LaIn3O6 (lanthanum indium oxide) (space group P-3m1); ML-HSE; enthalpy of formation: -2.0 eV atom⁻¹